Learned estimates of DFT results for known or invented materials (not simulated directly)

1. Ga2YOF7 (R3m): ML-r²SCAN static dielectric constant 8
2. Fr6Pu2ZnI8O6 (P-1): ML-r2SCAN+rVV10 hole mass 5 m_e
3. Ni2B on top of Si(100): ML-r²SCAN interface energy 0.5 J/m²
4. Zr in Ag at 850 K: ML-r²SCAN free energy of segregation to grain boundaries -0.1 eV
5. MnIr (Pmma): ML-r²SCAN plasma frequency 3.8 eV
6. Pm3IrS6 (promethium iridium sulfide) (R-3), sulfur self-interstitial (S(i)): an ML model of the study of a defect (r2SCAN, against HSE06's band edges) (remark: further charges may be stable) defect's formation energy in mid-gap, under the growth that favours it 0.9 eV
7. Ca7HfN6 (calcium hafnium nitride) (Ibam): ML-r²SCAN shear modulus 44 GPa
8. largely disordered Mo3Ni on amorphous Al2O3 with 4.5 O/nm² between them: ML-r²SCAN (remark: a learned potential made the glass) unrelaxed work of separation 2.1 J/m²
9. Ba-Tl compound BaTl3 (Pm-3m): ML-GGA-PBEsol phonon-limited resistivity at 300 K 31 μΩ cm
10. a-Sb-Ge-S-Se (32 at.% Ge, 18 at.% S and 10 at.% Se, balance Sb): ML-r2SCAN+rVV10 (remark: a learned potential made the glass) density 5.1 g/cm³
11. SrPbBi2SiPa2O12 (I4mm): ML-HSE estimated band gap 3.2 eV
12. a-Ba-P-O (cation ratio Ba:P = 92:8): ML-r2SCAN+rVV10 (remark: a learned potential made the glass) formation energy -2.9 eV/atom
13. CoNiGe (cobalt nickel germanide) (Pnma), (010) surface: ML-RPBE surface energy 1.3 J/m2
14. Mg-Hf-Sn compound MgHfSn2 (R-3m): ML-r²SCAN phonon-limited resistivity at 300 K 23 μΩ cm
15. Pd(100)/monolayer HfSe2 junction: ML-r2SCAN+rVV10 with HSE06 band edges (remark: this method failed a lab check) electron barrier 0.4 eV
16. YPtGa (Pnma): ML-r2SCAN, from the Fermi surface mean plasma frequency 4.1 eV
17. Hg0.4375Mg0.5625S0.375Se0.625/Hg0.125Zn0.25Cd0.625S0.875Te0.125 on MgSe0.875Te0.125(001): ML-HSE06 + spin-orbit coupling (remark: this method failed a lab check) hole barrier from the first layer into the second -0.3 eV
18. NbTe2I2 bilayer: ML-r2SCAN+rVV10 (remark: this method failed a lab check) work of separation 0.24 J/m²
19. Ca2PdSnO6 (P21/c): ML-r²SCAN static dielectric constant 17
20. interface between In(101) and orthorhombic perovskite-type NaTaO3(120): ML-r2SCAN+rVV10 with HSE06 band edges electron barrier -0.1 eV
21. largely disordered Ni3Zr on amorphous HfO2 with 7 O/nm² between them: ML-r²SCAN (remark: a learned potential made the glass) unrelaxed work of separation 3.6 J/m²
22. amorphous gallium zirconium indium oxide (Ga0.51Zr0.34In0.15O1.67): ML-r2SCAN+rVV10 (remark: a learned potential made the glass) Young's modulus 120 GPa
23. Ti-Ag-Zn compound Ti5Ag8Zn3 (Pm-3m): ML-r²SCAN shear modulus 34 GPa
24. CuAl2 on top of GaSb(110): ML-r2SCAN with HSE06 band edges (remark: this method failed a lab check) electron barrier 0.4 eV